Surrogate-model predictions

1. MgB2 (10-10) (P6/mmm) with a TaB2 (0001) (P6/mmm) overlayer: ML-estimated r2SCAN+rVV10 ideal work of separation 5.55 J/m²
2. Al (111) in contact with V-terminated SrVO3 (001): ML-estimated r2SCAN+rVV10 (remark: this method has passed no lab check, and failed one on pairs that react) ideal work of separation 1.5 J/m²